Properties predicted by machine learning for real and hypothetical materials (not simulated directly):

We ran ML-r2SCAN meta-GGA on Mg2RhCa2 [C2/m] and found that its ρλ along the worst axis is 24 ×10⁻¹⁶ Ω m².
When SnCoY [Pnma] is calculated with ML-r2SCAN meta-GGA, the ρλ along the worst axis is 60 ×10⁻¹⁶ Ω m².
We ran ML-r2SCAN meta-GGA on CoGe5Ru3Pt [P6322] and found that its ρλ along the worst axis is 38 ×10⁻¹⁶ Ω m².
We ran ML-r2SCAN meta-GGA on Ag6CrCl6F6 [P4mm] and found that its ρλ along the worst axis is 212 ×10⁻¹⁶ Ω m².
When Nb4ScTe8 [P63/mmc] is calculated with ML-r²SCAN+rVV10, the ρλ along the worst axis is 106 ×10⁻¹⁶ Ω m².
We ran ML-r2SCAN meta-GGA on Ga8Zn8ZrSm3 [Pm] and found that its ρλ along the worst axis is 42 ×10⁻¹⁶ Ω m².
When OV5 [Amm2] is calculated with ML-r2SCAN meta-GGA, the ρλ along the worst axis is 23 ×10⁻¹⁶ Ω m².
When AlInSr [C2/m] is calculated with ML-r2SCAN meta-GGA, the ρλ along the worst axis is 61 ×10⁻¹⁶ Ω m².
When VSc18Sb10Te3P7 [C2/m] is calculated with ML-r²SCAN+rVV10, the ρλ along the worst axis is 105 ×10⁻¹⁶ Ω m².
When AgNiRh [Imm2] is calculated with ML-r2SCAN meta-GGA, the ρλ along the worst axis is 13 ×10⁻¹⁶ Ω m².
When LuEr2C2 [I41/amd] is calculated with ML-r2SCAN meta-GGA, the ρλ along the worst axis is 76 ×10⁻¹⁶ Ω m².
We ran ML-r2SCAN meta-GGA on Sc5Ni2Pd [I4/mcm] and found that its ρλ along the worst axis is 27 ×10⁻¹⁶ Ω m².
When Pd2SrGe [R-3m] is calculated with ML-r2SCAN meta-GGA, the ρλ along the worst axis is 69 ×10⁻¹⁶ Ω m².
We ran ML-r2SCAN meta-GGA on Pu3Zn6Ba2 [P-62m] and found that its ρλ along the worst axis is 61 ×10⁻¹⁶ Ω m².
When Fe9GeIr28Ru10 [P4/mmm] is calculated with ML-r2SCAN meta-GGA, the ρλ along the worst axis is 23 ×10⁻¹⁶ Ω m².
We ran ML-r2SCAN meta-GGA on Cd2P4Rh3N3 [Cm] and found that its ρλ along the worst axis is 101 ×10⁻¹⁶ Ω m².
We ran ML-r2SCAN meta-GGA on Sc6CP2Se3 [C2/m] and found that its ρλ along the worst axis is 29 ×10⁻¹⁶ Ω m².
We ran ML-r2SCAN meta-GGA on W9Si [P4/nmm] and found that its ρλ along the worst axis is 26 ×10⁻¹⁶ Ω m².
We ran ML-r2SCAN meta-GGA on Rh2RuSi [Cmcm] and found that its ρλ along the worst axis is 18 ×10⁻¹⁶ Ω m².
When Ga2Ca13 [P-1] is calculated with ML-r2SCAN meta-GGA, the ρλ along the worst axis is 47 ×10⁻¹⁶ Ω m².
When Rh7PdGaBa3 [R3m] is calculated with ML-r2SCAN meta-GGA, the ρλ along the worst axis is 69 ×10⁻¹⁶ Ω m².
When V4ThN7 [Pbcn] is calculated with ML-r2SCAN meta-GGA, the ρλ along the worst axis is 116 ×10⁻¹⁶ Ω m².
We ran ML-r2SCAN meta-GGA on Sn3IrSr2 [Cm] and found that its ρλ along the worst axis is 42 ×10⁻¹⁶ Ω m².
When La10Al3Sn3Pt4 [Cmcm] is calculated with ML-r2SCAN meta-GGA, the ρλ along the worst axis is 85 ×10⁻¹⁶ Ω m².
When Fe2Hf2Si [Cmmm] is calculated with ML-r2SCAN meta-GGA, the ρλ along the worst axis is 27 ×10⁻¹⁶ Ω m².
When PtMgRhMn [Pmmm] is calculated with ML-r2SCAN meta-GGA, the ρλ along the worst axis is 18 ×10⁻¹⁶ Ω m².
When ZnPdCaGe2 [I-4m2] is calculated with ML-r2SCAN meta-GGA, the ρλ along the worst axis is 17 ×10⁻¹⁶ Ω m².
We ran ML-r2SCAN meta-GGA on SnZn3Ca2 [Fmmm] and found that its ρλ along the worst axis is 31 ×10⁻¹⁶ Ω m².
We ran ML-r2SCAN meta-GGA on Ga2MnIrGe [P4/mmm] and found that its ρλ along the worst axis is 25 ×10⁻¹⁶ Ω m².
We ran ML-r2SCAN meta-GGA on In9Ga2Ru [Cmmm] and found that its ρλ along the worst axis is 19 ×10⁻¹⁶ Ω m².
We ran ML-r2SCAN meta-GGA on VNb3C7 [C2] and found that its ρλ along the worst axis is 36 ×10⁻¹⁶ Ω m².
We ran ML-r2SCAN meta-GGA on RhNb2 [P4/nmm] and found that its ρλ along the worst axis is 16 ×10⁻¹⁶ Ω m².